# Values estimated by a neural network for known or invented materials (not simulated directly)

| Compound | Symmetry | System | Method | Remark | Result |
|---|---|---|---|---|---|
| Pd (palladium) | - | dilute solid solution of yttrium | ML-r2SCAN meta-GGA | - | heat of solution from its element -3.40 eV |
| Ba3Sn2Sb2 | C2/m | - | ML-r2SCAN+rVV10 | - | energy of formation -0.93 eV per atom |
| Ra2Lu(BO3)2Cl | Pccm | - | ML-r2SCAN meta-GGA | - | hole mass 3.01 m_e |
| a-Al0.64La0.25Ba0.06Pb0.05O1.45 | - | - | ML-r2SCAN+rVV10 | a learned potential made the glass | formation energy -3.30 eV/atom |
| YGa3N4 | P3m1 | - | ML-r2SCAN meta-GGA | - | electronic permittivity 6.14 |
| Ga2AlAs3 | I-4m2 | Al–Ga antisite pair, charge: 0 | ML-r2SCAN+rVV10 | - | energy to exchange two nearby atoms 0.00 eV |
| hexagonal MgB2 (0001) grown on trigonal ZrS2 (0001) | - | - | ML-r2SCAN+rVV10 | this method failed a lab check | work of separation 1.38 J/m² |
| Fe3Os(NH3)6(CN)6·2H2O | P-1 | - | ML-r2SCAN+rVV10 | - | predicted band gap 1.80 eV |